These calculated values have been blurred a little, so none is exact

crystal & space group & system & theory & remark & result \\
\hline
zinc-blende cadmium telluride & No. 216 & As-on-Te substitution next to a vacancy on the Te sublattice & approximate HSE06 & the host may rearrange around As_Te–v_Te(-1) & pair binding energy (positive = bound) for As$_{\mathrm{Te}}$′ + V$_{\mathrm{Te}}^{×}$ → (As$_{\mathrm{Te}}$–V$_{\mathrm{Te}}$)′ 0.27 eV \\
m-zirconium dioxide & - & Mg-on-Zr substitution next to a vacancy on the O sublattice & approximate HSE06 & - & pair binding energy (positive = bound) for Mg$_{\mathrm{Zr}}$′′ + V$_{\mathrm{O}}^{•}$ → (Mg$_{\mathrm{Zr}}$–V$_{\mathrm{O}}$)′ 0.92 eV \\
wurtzite zinc(II) oxide & No. 186 & Al-on-Zn substitution next to an Al-on-Zn substitution & approximate HSE06 & - & pair binding energy (positive = bound) for Al$_{\mathrm{Zn}}^{•}$ + Al$_{\mathrm{Zn}}^{•}$ → (Al$_{\mathrm{Zn}}$–Al$_{\mathrm{Zn}}$)$^{••}$ -0.58 eV \\
c-indium(III) oxide & - & Si-on-In substitution next to a native O interstitial & approximate HSE06 & - & pair binding energy (positive = bound) for Si$_{\mathrm{In}}^{•}$ + O$_{\mathrm{i}}^{×}$ → (Si$_{\mathrm{In}}$–O$_{\mathrm{i}}$)$^{•}$ 0.58 eV \\
beta-gallium(III) oxide & No. 12 & Fe-on-Ga substitution next to a Li-on-Ga substitution & approximate HSE06 & - & pair binding energy (positive = bound) for Fermi level in the middle of the gap -0.02 eV \\
4H-SiC & P63mc & C on Si's site next to interstitial H & approximate HSE06 & - & pair binding energy (positive = bound) for Fermi level in the middle of the gap 1.68 eV \\
rock-salt magnesia & - & N-on-O substitution next to a vacancy on the O sublattice & approximate HSE06 & - & pair binding energy (positive = bound) for N$_{\mathrm{O}}$′ + V$_{\mathrm{O}}^{×}$ → (N$_{\mathrm{O}}$–V$_{\mathrm{O}}$)′ 0.3 eV \\
wurtzite gallium(III) nitride & - & Al-on-Ga substitution next to a C-on-Ga substitution & approximate HSE06 & - & pair binding energy (positive = bound) for Al$_{\mathrm{Ga}}^{×}$ + C$_{\mathrm{Ga}}^{•}$ → (Al$_{\mathrm{Ga}}$–C$_{\mathrm{Ga}}$)$^{•}$ -0.04 eV \\
wurtzite AlN & P63mc & Ca on Al's site next to S on N's site & approximate HSE06 & - & pair binding energy (positive = bound) for Ca$_{\mathrm{Al}}^{×}$ + S$_{\mathrm{N}}^{•}$ → (Ca$_{\mathrm{Al}}$–S$_{\mathrm{N}}$)$^{•}$ 0.45 eV \\
α-quartz silicon dioxide & - & Mg-on-Si substitution next to a S-on-O substitution & approximate HSE06 & Mg_Si–S_O(+3) has rearranged away from the named sites; Mg_Si–S_O(+3) may not be converged; the host may rearrange around Mg_Si–S_O(+3); the host may rearrange around Mg_Si(+1); a lower state of Mg_Si(+1) may be missing; S_O(+2) may not be converged; the host may rearrange around S_O(+2) & pair binding energy (positive = bound) for Mg$_{\mathrm{Si}}^{•}$ + S$_{\mathrm{O}}^{••}$ → (Mg$_{\mathrm{Si}}$–S$_{\mathrm{O}}$)$^{•••}$ 7.3 eV \\
hexagonal boron nitride & - & N antisite on the B site next to a N antisite on the B site & approximate HSE06 & - & pair binding energy (positive = bound) for neutral pair from neutral constituents -0.18 eV \\
zinc-blende AlAs & F-43m & Be on Al's site next to Be on Al's site & approximate HSE06 & - & pair binding energy (positive = bound) for Be$_{\mathrm{Al}}$′ + Be$_{\mathrm{Al}}$′ + h⁺ → (Be$_{\mathrm{Al}}$–Be$_{\mathrm{Al}}$)′ 0.5 eV \\